Estimated by a model fitted to DFT

ML-predicted r²SCAN+rVV10 predicts that potassium bromate (11-20) [R3m] with a hafnium(10-11) [P6_3/mmc] overlayer (remark: this method failed a lab check: work of separation) has a W_sep of 8.15 J/m².